Machine-learning estimates for possibly hypothetical materials (not first-principles results).

With ML-DFT (r2SCAN), we obtain for tetragonal MgLu$_{2}$O$_{4}$ in P4$_{1}$22, no. 91 (at 300 K) a κ$_{lat}$ without phonon-isotope scattering of 12 W m-1 K-1.

With ML-r2SCAN+rVV10 with HSE06 band edges, we obtain for a film of Co (0001) on Mg$_{2}$SiO$_{4}$ (100) (olivine type) an n-type Schottky barrier height of 3.5 eV.

With ML-DFT (r2SCAN), we obtain for amorphous Ta60Lu23Al17 oxide (remark: a learned potential made the glass) a total dielectric constant (electronic + ionic) of 15.

Calculations on bilayer TaF4 with ML-r2SCAN+rVV10 (remark: this method failed a lab check) yield a separation work of 0.44 J/m².

With ML-r2SCAN+rVV10, we obtain for the ZrSiSe–1L-HfSe$_{2}$ interface a rigid work of separation of 0.3 J/m².

Calculations on Cu8Ga7PtO16 in P1 with ML-hybrid DFT (HSE06) yield a predicted electronic band gap of 0.9 eV.

Calculations on a-Ge$_{0.16}$As$_{0.13}$Te$_{0.71}$ with ML-hybrid DFT (HSE06) (remark: a learned potential made the glass) yield a predicted gap without tail states of 1.3 eV.

With ML-r2SCAN+rVV10 with HSE06 band edges, we obtain for PbTe (110) grown on RbLaO$_{2}$ (10-14) a valence band lineup (film measured from the substrate) of 1.4 eV.

With ML-r2SCAN+rVV10 with HSE06 band edges, we obtain for CaWO$_{4}$ (001) grown on CdP$_{2}$ (100) a valence band lineup (film measured from the substrate) of -3.8 eV.

Calculations on orthorhombic Cs$_{2}$Y$_{12}$Zr$_{3}$Si$_{3}$Te$_{24}$ in Amm2, no. 38 with ML-r2SCAN+rVV10 yield a ΔH$_{f}$ of -1.4 eV/atom.

With ML-DFT (r2SCAN), we obtain for a neutral O vacancy in Ba4BiO6 in R-3c (O-rich) an energy of formation of 2.6 eV.

Calculations on the (10-1) surface plane of monoclinic BeHg$_{6}$Te$_{2}$Mo$_{3}$Se$_{8}$ in P2$_{1}$, no. 4 with ML-DFT (r2SCAN) yield an IP of 5.1 eV.